Machine-learning estimates, not calculations

ML-estimated r2SCAN+rVV10 predicts that a tantalum diboride (10-11) [P6/mmm]/TmNiSb(100) [F-43m] stack (remark: this method failed a lab check: work of separation) has a work of separation of 2.4 J/m².
ML-estimated r2SCAN+rVV10 gives a SrPd2(110) [Fd-3m]/SrNbO3(101) [Pnma] stack a work of separation of 1.6 J/m².
ML-estimated r2SCAN+rVV10 gives a niobium disilicide (10-10) [P6_222]/calcium cyanamide (11-20) [R-3m] stack (remark: this method failed a lab check: work of separation) a work of separation of 1.2 J/m².
ML-estimated r2SCAN+rVV10 gives a Nb5Te4(110) [I4/m]/K2PtS2(001) [Immm] stack (remark: this method failed a lab check: work of separation) a work of separation of 0.3 J/m².
ML-estimated r2SCAN+rVV10 predicts that a zirconium ditelluride (0001) [P-3m1]/aluminum titanate (011) [Cmcm] stack (remark: this method failed a lab check: work of separation) has a work of separation of 0.2 J/m².
ML-estimated r2SCAN+rVV10 gives a cesium lead fluoride (110) [Pm-3m]/silica(01-11) [P3_221] stack a work of separation of 2 J/m².
ML-estimated r2SCAN+rVV10 gives a bismuth(0001)/Al-ended Ti2AlN(0001) (211 MAX type) stack (remark: this method has passed no lab check, and failed one on pairs that react) a work of separation of 0.7 J/m².
ML-estimated r2SCAN+rVV10 predicts that an arsenic(0001) [R-3m]/CsHgF3(100) [Pm-3m] stack (remark: this method failed a lab check: work of separation) has a work of separation of 0.6 J/m².
ML-estimated r2SCAN+rVV10 predicts that a copper dialuminide (101) [I4/mcm]/rhodium monotelluride (10-10) [P6_3/mmc] stack has a work of separation of 1.8 J/m².
ML-estimated r2SCAN+rVV10 gives a molybdenum diselenide (0001) [P6_3/mmc]/AlInP2(100) [P-4m2] [zincblende (110)] stack a work of separation of 0.3 J/m².
ML-estimated r2SCAN+rVV10 gives a Cu2SnTe3(101) [Imm2]/zinc monoantimonide (001) [Pbca] stack (remark: this method failed a lab check: work of separation) a work of separation of 0.7 J/m².
ML-estimated r2SCAN+rVV10 gives I4/mcm Ta2Si(101) on I4/mmm TiAl3(001) a work of separation of 3.8 J/m².
ML-estimated r2SCAN+rVV10 predicts that a copper zinc germanium selenide (001) [I-42m]/Cs2Se3(010) [Cmc2_1] stack has a work of separation of 0.5 J/m².
ML-estimated r2SCAN+rVV10 gives a Co2AlSi2(0001) [P-3m1]/red lead (110) [Pbam] stack (remark: this method failed a lab check: work of separation) a work of separation of 1.1 J/m².
ML-estimated r2SCAN+rVV10 predicts that P63/mcm Ta5N6(0001) on R-3m TlSbTe2(0001) (remark: this method failed a lab check: work of separation) has a work of separation of 1.6 J/m².
ML-estimated r2SCAN+rVV10 predicts that a thorium monotelluride (110) [Pm-3m]/Pd3Sn(111) [Pm-3m] stack has a work of separation of 2.3 J/m².
ML-estimated r2SCAN+rVV10 gives Pca21 HfO2(100) on Fm-3m CaTe(100) a work of separation of 0.6 J/m².
ML-estimated r2SCAN+rVV10 gives an AuSn(0001) [P6_3/mmc]/zirconium monotelluride (10-11) [P-6m2] stack a work of separation of 2.1 J/m².
ML-estimated r2SCAN+rVV10 gives a platinum ditelluride (0001) [P-3m1]/digallium pentatelluride (100) [I4/m] stack (remark: this method failed a lab check: work of separation) a work of separation of 0.3 J/m².
ML-estimated r2SCAN+rVV10 predicts that an indium(101) [I4/mmm]/HfRu(111) [Pm-3m] stack has a work of separation of 3.4 J/m².
ML-estimated r2SCAN+rVV10 gives P63/mmc ScTe(10-10) on I-42d AgInSe2(101) (remark: this method failed a lab check: work of separation) a work of separation of 0.5 J/m².
ML-estimated r2SCAN+rVV10 predicts that a BaNbO3(111) [Pm-3m]/InGaO3(0001) [P6_3/mmc] stack (remark: this method failed a lab check: work of separation) has a work of separation of 3.1 J/m².
ML-estimated r2SCAN+rVV10 gives a zirconium(0001)/yttrium orthovanadate (110) (zircon type) stack (remark: this method failed a lab check: a work of adhesion's change between two substrates) a work of separation of 2.3 J/m².
ML-estimated r2SCAN+rVV10 predicts that a niobium carbide (100) [Fm-3m]/cobalt(II) fluoride (110) [P4_2/mnm] stack (remark: this method failed a lab check: work of separation) has a work of separation of 1.3 J/m².
ML-estimated r2SCAN+rVV10 gives a HoTl(110) [Pm-3m]/calcium titanate (100) [Pnma] stack (remark: this method failed a lab check: work of separation) a work of separation of 2.1 J/m².
ML-estimated r2SCAN+rVV10 gives Fm-3m Co2MnSn(111) on Fm-3m TiN(100) a work of separation of 3.2 J/m².
ML-estimated r2SCAN+rVV10 predicts that Fm-3m LaBi(100) on Pmc21 ScAlN2(010) [wurtzite (10-10)] (remark: this method failed a lab check: work of separation) has a work of separation of 1.1 J/m².
ML-estimated r2SCAN+rVV10 gives a titanium(0001) [P6_3/mmc]/cesium hexafluorogermanate (111) [Fm-3m] stack (remark: this method failed a lab check: work of separation) a work of separation of 0.7 J/m².
ML-estimated r2SCAN+rVV10 predicts that R-3 ScCl3(0001) on 4H SiC(0001)B has a work of separation of 0.4 J/m².
ML-estimated r2SCAN+rVV10 predicts that a cobalt monosilicide (110) [P2_13]/tungsten ditelluride (001) [Pmn2_1] stack has a work of separation of 0.6 J/m².
ML-estimated r2SCAN+rVV10 gives Fm-3m KI(100) on P63/mmc GaSe(0001) a work of separation of 0.2 J/m².
ML-estimated r2SCAN+rVV10 gives Fm-3m PbS(110) on Ama2 Sr2SnS4(010) a work of separation of 0.6 J/m².